Estimated by a model fitted to DFT

* SnO2 [P42/mnm], Sc(i) carrying total charge +3, rutile: surrogate r2SCAN migration barrier 0.51 eV
* β-Ga2O3, 1NN complex of Cl occupying one O site with the Cu_Ga substitutional defect: surrogate HSE06 E_B (neutral) 3.65 eV
* SiC, 0 state of Bi on Si moving with a neighbouring V_Si, 4H: ML-estimated HSE06 kinetic barrier to long-range diffusion 5.63 eV
* c-Si, nearest-neighbor pair of a Ni atom at an interstitial site and a Mn_i interstitial: ML-predicted HSE06 reaction energy gain for Mn_i(0) + Ni_i(0) → Mn_i–Ni_i(0) 0.34 eV
* ZrSiO4, interstitially diffusing S in the 0 charge state, zircon-type: ML-predicted HSE06 migration enthalpy 0.52 eV
* bulk 2H-WSe2, Ge on W's site next to interstitial Co: ML-HSE06 (remark: shallow levels aren't counted) thermodynamic 0/-1 level above the valence band 0.31 eV
* zinc-blende GaSb, one N atom in place of a host Sb atom as a nearest neighbour of N occupying one Sb site: ML-estimated HSE06 (remark: shallow levels aren't counted) transition level above valence band (0/-2) 0.74 eV
* theta-Al2O3, phosphorus atom occupying an aluminum site beside carbon at an oxygen site: ML-HSE06 (remark: shallow levels aren't counted) thermodynamic +2/+1 level above the valence band 2.01 eV
* h-BN, As at a B site next to In substituting for B: ML-predicted HSE06 binding energy (positive if they attract) (As_B(+1) + In_B(0) → As_B–In_B(+1)) 0.28 eV
* zinc-blende GaAs, complex of Al substituting for Ga and a single Si atom replacing As at nearest-neighbour separation: ML-predicted HSE06 neutral-state association energy -0.09 eV
* fluorite CaF2, Li on Ca's site next to Zn on Ca's site: ML-estimated HSE06 (remark: shallow levels aren't counted) transition level above valence band (-1/-3) 8.49 eV
* sinoite (Si2N2O), Zn on the Si site paired with a vacant N site: estimated HSE06 stabilization energy of the pair in Zn_Si(0) + v_N(+1) → Zn_Si–v_N(+1) 2.9 eV